# Predictions of a model fitted to DFT for known or invented materials

With ML-HSE06 + SOC, we obtain for the Cd0.125Mg0.875S/ZnS0.625Te0.375 heterojunction on a (001) GaAs substrate (remark: this method failed a lab check) a valence band discontinuity ΔE_v (positive if higher in Cd0.125Mg0.875S) of -1.9 eV.